Q: What does ML-r²SCAN+rVV10 shifted to the HSE06 gap give for CaCd3S4 in Cmmm, #65?
A: The maximum theoretical PV efficiency for a 0.5-micrometer-thick absorber (direct absorption only) is 7.7 %.

Q: What does ML-r²SCAN+rVV10 shifted to the HSE06 gap give for C15H15SeO4 in Fmmm, #69?
A: The maximum theoretical PV efficiency for a 0.5-micrometer-thick absorber (direct absorption only) is 8.7 %.

Task: estimate the ML-r²SCAN shifted to the HSE06 gap result for HgCaLi2F6 in R3, #146.
Answer: maximum theoretical PV efficiency for a 0.5-micrometer-thick absorber (direct absorption only) 0.0 %

Task: estimate the ML-r²SCAN shifted to the HSE06 gap result for Zr2HfSr3O9 in P21/c, #14.
Answer: maximum theoretical PV efficiency for a 0.5-micrometer-thick absorber (direct absorption only) 0.1 %